Machine-learning estimates, not calculations

Formula & Theory & Remark & Interfacial work of separation [J/m^2] \\
\hline
cubic AlAs(100) on tetragonal ThOS(001) & estimated r2SCAN+rVV10 & - & 1.16 \\
hexagonal NiSb(10-10) on rutile-type RuO2(110) & estimated r2SCAN+rVV10 & - & 1.15 \\
cubic ScPd3(100) on rhombohedral La4Ti3O12(10-14) & estimated r2SCAN+rVV10 & this method failed a lab check: work of separation & 1.64 \\
bct In(101) on hexagonal SrCuAs(0001) & estimated r2SCAN+rVV10 & this method failed a lab check: work of separation & 1.16 \\